# A fitted model's guesses (not simulated directly)

Calculations on Rb₂Sc₂NpTe₆ in C2/m with ML-r2SCAN+rVV10 yield an electron effective mass of 4.4 mₑ.

With ML-r2SCAN+rVV10, we obtain for Cs2KBiCl6 in P21/c an electron effective mass of 1.33 mₑ.

With ML-r2SCAN+rVV10, we obtain for RbPuBr6 in C2/m an electron effective mass of 5.6 mₑ.

With ML-r2SCAN, we obtain for KTl(SeH)₂ in I4/m an electron effective mass of 0.31 mₑ.

With ML-r2SCAN, we obtain for Sc₅Re₂O₁₂ in P1 an electron effective mass of 9.6 mₑ.

With ML-r2SCAN, we obtain for Mg2ScCr3Se8 in R-3m an electron effective mass of 1.08 mₑ.

With ML-r2SCAN, we obtain for Ag₅SnGeBS₇ in P-1 an electron effective mass of 0.64 mₑ.

With ML-r2SCAN, we obtain for ordered LiMg₀.₅Zn₀.₅F₃ in R3 an electron effective mass of 0.61 mₑ.